Surrogate-model predictions

P42/mnm tin dioxide (100)/Fm-3m potassium bromide (100) stack
functional: ML-predicted r2SCAN+rVV10
separation work: 0.44 J m-2